{"formula": "Zr₂ScCN₂(0001)", "sg": "P3̄m1, No. 164", "xc": "ML-r2SCAN meta-GGA", "adsorption energy of H by r2SCAN [eV]": -1.26}
{"formula": "ScY₄S₄(110)", "sg": "I4/m, No. 87", "xc": "an ML model of the study of adsorption in HSE06 (starting from r²SCAN's structures)", "adsorption energy of S by HSE06 [eV]": -3.27}
{"formula": "AlHf₃(031)", "sg": "Pnma, No. 62", "xc": "ML-RPBE", "adsorption energy of H by RPBE [eV]": -1.08}
{"formula": "In₄PtSr(110)", "sg": "Cmcm, No. 63", "xc": "ML-r2SCAN meta-GGA", "adsorption energy of CH3 by r2SCAN [eV]": 0.61}